Estimates, from a fitted model

For each compound: ML-estimated v_T [m/s]; ML-estimated bulk modulus [gigapascals]; ML-estimated Young's modulus [GPa]; ML-estimated highest Raman-active frequency [cm⁻¹]; ML-estimated volume per atom [Å^3]
EuFe2As1.83P0.17: 2257 47 90 300 18.26
P-3m1 Mg2.99Y0.01Sb1.72Bi0.28: 1880 41 40 250 26.4
BaCuSb: 2303 49 76 170 28.8
P63/mmc F2: 1396 3.9 9 1100 15.11
IC$_{0.5}$N$_{0.5}$: 1235 10 14 1900 30.0
Fe2.97Co0.03C: 3111 170 190 640 9.70
Mg$_{0.98}$Zr$_{1.0752}$Ti$_{0.0448}$Sb$_{0.9}$: 2822 77 120 300 22.1